Estimates for ideal, clean interfaces

formula; theory; remark; work of separation [J/m²]
scheelite-type CaMoO4 (112) with an Ir (111) overlayer; ML-r2SCAN+rVV10; this method failed a lab check: a work of adhesion's change between two substrates; 0.88